Estimated by a model fitted to DFT

| Formula | Symmetry | Case | Method | Migration barrier [eV] |
|---|---|---|---|---|
| Si | Fd-3m | Nb migration by the interstitial mechanism, diamond-cubic, charge -1 | estimated r²SCAN | 2.03 |
| monoclinic ZrO₂ | - | migration of the Al interstitial, charge state +3 | ML-predicted HSE06 | 2.25 |